Approximate values from a learned model for known or invented materials (not calculations)

With ML-r2SCAN+rVV10, we obtain for Tm7ScTi2Hg3Au2 [Cmmm] a density of 11.2 g/cm³. Calculations on C12F11NO3 [P-1] with ML-r2SCAN+rVV10 yield a hole density of states mass of 10.3 m_e. Calculations on Ru2WSi [P4/mmm] with ML-r2SCAN meta-GGA yield an absorption of a small sphere in water (700 to 1350 nm) of 4.73 μm²/μm³. Calculations on Br4Te3O [R3m] with ML-r2SCAN+rVV10 and r2SCAN yield a largest shear thickness coupling k2 of 6.1 %. With ML-r2SCAN+rVV10 shifted to the HSE06 gap, we obtain for Cs2CdGeCl6 [Fm-3m] an onset of direct absorption at 10 per μm of 3.58 eV. With ML-r2SCAN+rVV10, we obtain for a La2O3(0001) (P-3m1)/Ba4Ta2O9(0001) (P6_3/m) junction an interface dipole of 1.41 eV. With ML-r2SCAN with HSE06's shift, we obtain for amorphous Mo44Si42Li14 oxide (remark: a learned potential made the glass; this method failed a lab check) a refractive index at 633 nm of 1.743. Calculations on YHf2Au3 [P4/mmm] with ML-r2SCAN meta-GGA yield an elastic constant (C13) of 103 GPa. With ML-r2SCAN meta-GGA, we obtain for Fe4Mn5Si [P4/mmm] a lowest plasma frequency of 1.45 eV. Calculations on Tl(0001) on WC-terminated ζ-Fe2N-type W2C(110) with ML-r2SCAN+rVV10 (remark: this method failed a lab check) yield a work of adhesion (at most twice the metal's surface energy) of 0.93 J/m². With ML-r2SCAN meta-GGA, we obtain for MgPdPt6 [P4/mmm] an elastic constant (C11) of 300 GPa. Calculations on CaMgPtGa [C2/m] with ML-r2SCAN meta-GGA yield a resistivity times mean free path of 16.7 ×10⁻¹⁶ Ω m².